Surrogate-model predictions

β-Si3N4, Zr replacing a Si atom beside Sb at a Si site by surrogate HSE06 (remark: shallow levels aren't counted) → -2/-3 thermodynamic level (from VBM) 5.24 eV
h-BN (space group P63/mmc), N_B-F_i complex by surrogate HSE06 (remark: shallow levels aren't counted) → transition level above valence band (0/-1) 3.88 eV
α-quartz GeO2, Ca on Ge's site next to F on O's site by ML-HSE06 (remark: shallow levels aren't counted) → ε(0/-1) referenced to the valence band edge 1.95 eV
C-type Sc2O3, C in place of one Sc atom next to Mn replacing a Sc atom by surrogate HSE06 (remark: shallow levels aren't counted) → transition level above valence band (+3/+2) 0.81 eV
low quartz (SiO2), nearest-neighbour configuration of P at a site normally held by Si and one Sr atom in place of a host Si atom by ML-estimated HSE06 (remark: shallow levels aren't counted) → -1/-3 ionization level above the VBM 7.35 eV
C (space group Fd-3m), Mg on C's site next to interstitial Na by surrogate HSE06 (remark: shallow levels aren't counted) → ε(0/-1) referenced to the valence band edge 2.24 eV
c-Si, Pd-on-Si substitution as a nearest neighbour of the Na_i defect by estimated HSE06 (remark: shallow levels aren't counted) → ε(0/-1) referenced to the valence band edge 0.94 eV
monoclinic HfO2, bromine in place of one oxygen atom paired with an oxygen vacancy by ML-estimated HSE06 (remark: shallow levels aren't counted) → (+1/0) level measured from the valence band maximum 4.96 eV
CuAu-I ordered InGaAs2 (space group P-4m2), Ca substituting for In adjacent to a single C interstitial, an ordered alloy by ML-estimated HSE06 (remark: shallow levels aren't counted) → thermodynamic +1/0 level above the valence band 0.58 eV
ZnTe (space group F-43m), one P atom in place of a host Te atom directly beside one Hf atom in place of a host Zn atom by estimated HSE06 (remark: shallow levels aren't counted) → ε(+1/-1) referenced to the valence band edge 1.79 eV
litharge-type SnO, Al at a site normally held by Sn with the Be_Sn substitutional defect as its nearest neighbour by estimated HSE06 (remark: shallow levels aren't counted) → (+1/0) level measured from the valence band maximum 0.24 eV
β-Ga2O3, S_O-Fe_i complex by estimated HSE06 (remark: shallow levels aren't counted) → transition level above valence band (+6/+4) 0.71 eV
orthorhombic Si2N2O, V_N-H_i complex by estimated HSE06 (remark: shallow levels aren't counted) → location of ε(+2/0) above the valence band edge 1.72 eV
tetragonal SrTiO3, first-neighbour pair formed by the Sr_O substitutional defect and one Ba atom in place of a host Ti atom by ML-HSE06 (remark: shallow levels aren't counted) → ε(+4/+2) referenced to the valence band edge 1.29 eV
crystalline InGaZnO4, with Ga and Zn ordered in rows, Li on In's site next to Te on O's site by ML-estimated HSE06 (remark: shallow levels aren't counted) → -1/-2 charge-state transition energy above the VBM 2.22 eV
hexagonal La2O3 (space group P-3m1), Al on La's site next to Ca on La's site by surrogate HSE06 (remark: shallow levels aren't counted) → thermodynamic charge transition level (+1/0) from the valence band 0.81 eV
HfZrO4 (space group Pc), S on O's site next to Y on Hf's site, an ordered alloy by estimated HSE06 (remark: shallow levels aren't counted) → transition level for +5/+3 relative to the VBM 1.23 eV
hafnon (HfSiO4), Sr_Hf-Ti_Hf pair by ML-estimated HSE06 (remark: shallow levels aren't counted) → transition level for -1/-2 relative to the VBM 1.19 eV
wurtzite BeO, As on Be's site next to Te on O's site by ML-predicted HSE06 (remark: shallow levels aren't counted) → location of ε(+2/+1) above the valence band edge 2.68 eV
wurtzite AlN (space group P63mc), first-neighbour pair formed by an empty Al lattice site and a vacant Al site by surrogate HSE06 (remark: shallow levels aren't counted) → ε(-4/-5) referenced to the valence band edge 3.67 eV
4H-SiC (space group P63mc), Ge occupying one Si site directly beside the Co_i defect by ML-predicted HSE06 (remark: shallow levels aren't counted) → 0/-1 ionization level above the VBM 3.04 eV
zinc-blende SiGe, As on Si's site next to interstitial Co, an ordered alloy by ML-HSE06 (remark: shallow levels aren't counted) → ε(+1/0) referenced to the valence band edge 0.85 eV
α-Al2O3, Cl occupying one O site in the first coordination shell of the Ge-on-Al substitution by ML-HSE06 (remark: shallow levels aren't counted) → transition level above valence band (0/-1) 7.09 eV
anatase TiO2, complex of As on the O site and substitutional Ca on the Ti sublattice by surrogate HSE06 (remark: shallow levels aren't counted) → E(+3/+1) − E_VBM 2.51 eV
zircon, ZrSiO4, Cd_Si-C_i complex by surrogate HSE06 (remark: shallow levels aren't counted) → 0/-1 ionization level above the VBM 3.75 eV
diamond-cubic Ge, Li interstitial with a single Ge interstitial as its nearest neighbour by ML-estimated HSE06 (remark: shallow levels aren't counted) → (+1/-1) level measured from the valence band maximum 0.71 eV
MgO (space group Fm-3m), interstitial C next to interstitial Cl by estimated HSE06 (remark: shallow levels aren't counted) → -1/-2 level, VBM-referenced 5.45 eV
zinc-blende GaSb, nearest-neighbour configuration of interstitial Cl and Sc on the Ga sublattice by surrogate HSE06 (remark: shallow levels aren't counted) → ε(+1/-1) − E_V 0.37 eV
wurtzite GaN, nearest-neighbor pair of Y substituting for Ga and a Be atom occupying a Ga site by ML-estimated HSE06 (remark: shallow levels aren't counted) → E(0/-1) − E_VBM 0.57 eV
2H-WSe2, one Ag atom in place of a host W atom and interstitial Na side by side by ML-HSE06 (remark: shallow levels aren't counted) → transition level above valence band (+1/0) 0.12 eV
monoclinic ZrO2, Ge_Zr-Si_Zr complex by estimated HSE06 (remark: shallow levels aren't counted) → transition level above valence band (-2/-3) 5.18 eV
cubic BAs (space group F-43m), Cl-on-As substitution paired with a single As vacancy at nearest-neighbour distance by ML-estimated HSE06 (remark: shallow levels aren't counted) → +1/0 level, VBM-referenced 1.18 eV